Surrogate-model predictions

Formula	Theory	Remark	Result
CuPd(110)/B-ended VB2(0001) interface	surrogate r2SCAN+rVV10	this method has passed no lab check, and failed one on pairs that react	work of separation (WoS) 3.78 J/m2
Al3Sc(111)/TiB(101) interface	surrogate r2SCAN+rVV10	this method has passed no lab check, and failed one on pairs that react	work of separation (WoS) 3.29 J/m2
Cu2GeTe3(121) (Imm2)/W5Si3(101) (I4/mcm) interface	surrogate r2SCAN+rVV10	-	work of interfacial separation 2.51 J/m2
Imm2 Cu2GeTe3(121) on C2/m TaSb2(10-1)	surrogate r2SCAN+rVV10	-	work of interfacial separation 0.75 J/m2
HoRh(110) (Pm-3m)/MgCu2(100) (Fd-3m) interface	surrogate r2SCAN+rVV10	-	work of interfacial separation 2.62 J/m2
Ta5Si3(101) (I4/mcm)/MoS2(0001) (P63/mmc) interface	surrogate r2SCAN+rVV10	this method failed a lab check: work of separation	work of interfacial separation 1.27 J/m2
I4/mmm NbPd3(112) on Cmcm Zr3AlN(001)	surrogate r2SCAN+rVV10	-	work of interfacial separation 3.68 J/m2
Y2C(0001) (R-3m)/Li(110) (Im-3m) interface	surrogate r2SCAN+rVV10	-	work of interfacial separation 1.3 J/m2
CaSe(100) (Fm-3m)/TiPtGe(100) (F-43m) interface	surrogate r2SCAN+rVV10	-	work of interfacial separation 1.5 J/m2
NbO(110) (Pm-3m)/Ag(100) (Fm-3m) interface	surrogate r2SCAN+rVV10	-	work of interfacial separation 1.38 J/m2
Pm-3m Ti3AlN(110) on Pnma LaInO3(100)	surrogate r2SCAN+rVV10	this method failed a lab check: work of separation	work of interfacial separation 3.65 J/m2
Co2B(101) (I4/mcm)/Ti6Ge5(110) (Ibam) interface	surrogate r2SCAN+rVV10	-	work of interfacial separation 3.86 J/m2
V2AlC(0001) (P63/mmc)/SrTl(111) (Pm-3m) interface	surrogate r2SCAN+rVV10	-	work of interfacial separation 2.66 J/m2
Fm-3m LaH2(111) on F-43m AlP(110)	surrogate r2SCAN+rVV10	this method failed a lab check: work of separation	work of interfacial separation 1.34 J/m2
Ag3Sn(001) (Pmmn)/As2Te3(001) (C2/m) interface	surrogate r2SCAN+rVV10	this method failed a lab check: work of separation	work of interfacial separation 0.65 J/m2
PdAs2(111) (Pa-3)/Bi2GeTe4(0001) (R-3m) interface	surrogate r2SCAN+rVV10	this method failed a lab check: work of separation	work of interfacial separation 0.81 J/m2
Ag3PO4(110) (P-43n)/SrBiO3(010) (P21/c) interface	surrogate r2SCAN+rVV10	-	work of interfacial separation 1.05 J/m2
HfSi(001) (Pnma)/CuInS2(101) (I-42d) interface	surrogate r2SCAN+rVV10	this method failed a lab check: work of separation	work of interfacial separation 1.45 J/m2
Ta5B6(010) (Cmmm)/BaZnOS(010) (Cmcm) interface	surrogate r2SCAN+rVV10	this method failed a lab check: work of separation	work of interfacial separation 0.92 J/m2
TaB2(10-11) (P6/mmm)/PdAs2(110) (Pa-3) interface	surrogate r2SCAN+rVV10	-	work of interfacial separation 1.87 J/m2
Ag(100) (Fm-3m)/Na2HgO2(110) (I4/mmm) interface	surrogate r2SCAN+rVV10	this method failed a lab check: work of separation	work of interfacial separation 0.79 J/m2
NdN(100) (Fm-3m)/GeAsSe(001) (Pnna) interface	surrogate r2SCAN+rVV10	-	work of interfacial separation 0.7 J/m2
NbGa3(101) (I4/mmm)/Hf3AlN(001) (Cmcm) interface	surrogate r2SCAN+rVV10	-	work of interfacial separation 3.16 J/m2
WSe2(0001) (P63/mmc)/Sr4As2O(001) (I4/mmm) interface	surrogate r2SCAN+rVV10	-	work of interfacial separation 0.47 J/m2